Properties predicted by machine learning for real and hypothetical materials (not first-principles results).

niobium pentoxide (100) with a gold(111) overlayer by ML-r2SCAN+rVV10 with HSE06 band edges => Schottky barrier Φn 0.48 eV
magnesium silicon nitride (010) with a titanium nitride (001) overlayer by ML-r2SCAN+rVV10 with HSE06 band edges => Schottky barrier Φn 2.52 eV